Learned estimates of DFT results (not calculations)

[ML-r2SCAN+rVV10 with HSE06 band edges] CuBSe2(101) (I-42d) with a ThSe2(100) (Pnma) overlayer: valence offset (film less substrate) = -0.64 eV
[ML-r2SCAN meta-GGA] Bi1 Mg2 S8 Sc3 (space group R-3m, No. 166): mean electron effective mass = 0.84 m_e